Neural-network predictions for materials that may not exist (not first-principles results):

[ML-HSE06] Li2PdGa4Si8O24 (P-1): estimated band-gap energy = 3.68 eV
[an ML model of an optimally tuned hybrid with spin-orbit coupling] Rb2NaYF6 (Fm-3m): estimated band-gap energy = 11.26 eV
[ML-HSE06] HfTaTi2Mn2Se12 (Pmm2): estimated band-gap energy = 0.00 eV
[ML-HSE06] LaAuSnS (lanthanum gold tin sulfide) (R-3m): estimated band-gap energy = 0.00 eV
[ML-HSEsol] SrAl4C2N2 (P4_2/m): estimated band-gap energy = 2.04 eV
[an ML model of an optimally tuned hybrid with spin-orbit coupling] Sr2ZnP2 (strontium zinc phosphide) (Ibam): estimated band-gap energy = 1.72 eV
[ML-HSE06] C9H9NO5S (P-1): estimated band-gap energy = 3.47 eV
[ML-HSE06] Mo9TeO30 (P2_1): estimated band-gap energy = 2.81 eV